Rough figures, taken from calculations and perturbed at random.

According to approximate r2SCAN, the work per unit area to separate the interface without relaxation for a crystalline AgTa gate electrode on a-Al2O3, with 4.5 interfacial O atoms per nm² (remark: a learned potential made the glass) equals 2.4 J/m2.
Our approximate HSE06 estimate of the association energy (positive if bound) for neutral pair from neutral constituents for Nb incorporated on the Hf sublattice complexed with Sc incorporated on the Hf sublattice (Nb_Hf–Sc_Hf) in monoclinic hafnia (P2_1/c, no. 14) is about 3.84 eV.
In the approximate HSE06 description of Sn incorporated on the Hf sublattice complexed with a Hf vacancy (Sn_Hf–V_Hf) in monoclinic hafnia (P2_1/c, no. 14) (remark: the host may rearrange around Sn_Hf–v_Hf(0); Sn_Hf–v_Hf can rearrange into a lower defect; the host may rearrange around v_Hf(0)), the association energy (positive if bound) for neutral pair from neutral constituents is about -0.4 eV.
Estimated energy of the highest-lying transition state in which the impurity atom moves for vacancy-mediated N diffusion on the Si sublattice in 4H-silicon carbide (P6_3mc, no. 186, q = -2, unpaired electrons: 1) (approximate HSE06): about 4.6 eV.
Our approximate r2SCAN with HSE06 band edges estimate of the Schottky barrier to the valence band for the HfAl3/Ge(110) metal-semiconductor junction (remark: this method failed its lab check) is 0.43 eV.
If you need the relative energy of the most stable configuration found at 4.81 Å separation (q = 0, closest pair set to zero) for F on O's site next to N on O's site in monoclinic HfO2 (P21/c), approximate r2SCAN gives about 0.20 eV.
The association energy (positive if bound) for Fermi energy at mid-gap that approximate HSE06 assigns to Sb on Ge's site next to interstitial F in diamond-cubic Ge (Fd-3m) is 0.8 eV.
Estimated ΔSBH for electrons for Al for Si in plane 3 (site 1, with 4 Si as neighbours) at a contact of amorphous Ti0.50Si0.50 on Si, sample 2 (approximate HSE06 with spin–orbit coupling): about 0.18 eV.
The E_seg (relative to bulk GaP) obtained with approximate HSE06 for the GaP/Si(001) interface containing F interstitials (1.69·10¹⁴ at./cm²) is about -0.66 eV.
Modelling the tin impurity replacing the silicon atom at site 2 (surrounded by 4 Si) in atomic layer 4 of sample 3 of an amorphous Ti0.33(Si,Ge)0.67 contact to Si0.5Ge0.5 with approximate r2SCAN (VASP, relaxed), one finds that the ΔSBH for electrons is 0.01 eV.
Our approximate r2SCAN estimate of the metastable (0/-) charge transition level above the VBM for Br incorporated on the Te sublattice complexed with a Cd vacancy (Br_Te–V_Cd) in CdTe (cadmium telluride) is about 0.06 eV.
What does approximate r2SCAN with HSE06 band edges give for the Schottky barrier to the valence band of the IrSi/Si(111) metal-semiconductor junction, with Sn segregated at the interface (remark: this method failed its lab check)? about 0.2 eV.
Result for N incorporated on the O sublattice complexed with S incorporated on the O sublattice (N_O–S_O) in monoclinic hafnia (remark: N_O–S_O(+7) has rearranged away from the named sites; N_O–S_O(+7) may not be converged; the host may rearrange around N_O(+3); a level of N_O–S_O may be missing), approximate PBE0 level, association energy (positive if bound) for N_O^3+ + S_O^4+ ⇌ (N_O-S_O)^7+: about 1.0 eV.
In the case of the W Σ9(114) GB + B (interstitial, site 1), the E_seg per defect from approximate r2SCAN (Ansatz, on a learned potential's structure, coarse mesh) is about -3.81 eV.
Note that the approximate HSE06 E_seg (relative to bulk Si0.5Ge0.5) for Se in place of Ge or Si at the interface of Si0.5Ge0.5 on Si(110) (1.19×10¹⁴ per cm²) (remark: the alloy is an ordered stand-in) is 0.00 eV.
Density functional theory with approximate r2SCAN puts the most negative segregation energy for the Ru(Ti) alloy at 650 K at -0.23 eV.
